These calculated values have been blurred a little, so none is exact

[approximate HSE06] Si-I, Se on Si's site next to interstitial Si (remark: Se_Si–Si_i(0) has rearranged away from the named sites): binding energy with pair and constituents neutral = 2.62 eV
[approximate HSE06] cubic InP in F-43m, nearest-neighbor pair of an In vacancy and Be in place of one In atom (remark: Be_In–v_In(0) can rearrange into a lower defect; the host may rearrange around Be_In–v_In(0); Be_In–v_In can rearrange into a lower defect; v_In(0) can rearrange into a lower defect; the host may rearrange around v_In(0); v_In can rearrange into a lower defect): binding energy of the neutral pair = 2.3 eV